Within ML-r²SCAN+rVV10, monoclinic Cd4SiSe6 (space group Cc) (remark: without LO-TO splitting) is found to have a maximum zone-center phonon frequency (no LO-TO splitting) of 444 1/cm.
orthorhombic TaBr2Cl2 (space group Immm) was studied in ML-r²SCAN+rVV10 (remark: without LO-TO splitting), where its maximum zone-center phonon frequency (no LO-TO splitting) equals 341 1/cm.